formula, method, r2SCAN+SOC band gap [eV]
chalcopyrite-type zinc tin antimonide, ML-r²SCAN+SOC, 0.07